compound; space group; system; functional; remark; result
Zr2MnNi3; P63/mmc, no. 194; -; ML-r2SCAN; -; estimated E_gap 0.0 eV
Ga7As3O18; P-1, no. 2; interstitial O (O_i) diffusion, path: the easiest; ML-r2SCAN on a learned potential's paths; -; migration energy ΔEm 0.9 eV
LiCdIrAu; F-43m; -; ML-r2SCAN; -; estimated E_gap 0.0 eV
In0.5Al0.0625Ga0.4375P/ZnS0.25Se0.0625Te0.6875 on GaAs(001); -; -; ML-HSE06 + spin-orbit coupling; this method failed a lab check; conduction band offset (ZnS0.25Se0.0625Te0.6875 relative to In0.5Al0.0625Ga0.4375P) 0.3 eV
H4Pb4C8S3N12O; P21/m, no. 11; -; ML-DD-r2SCANH with spin-orbit coupling; -; estimated E_gap 4.0 eV
rhombohedral LaSb5O12 (10-14)/orthorhombic PdP2O6 (010) heterostructure; -; -; ML-r2SCAN+rVV10 with HSE06 band edges; -; valence band offset (LaSb5O12 relative to PdP2O6) 0.6 eV
Zn3Ti/a-HfO2 interface; -; -; ML-r2SCAN; a learned potential made the glass; work of adhesion Wad for rigid separation 1.9 J/m²
a-In0.07As0.42Sb0.08Se0.43; -; -; ML-r2SCAN+rVV10; a learned potential made the glass; density 4.9 g/cm³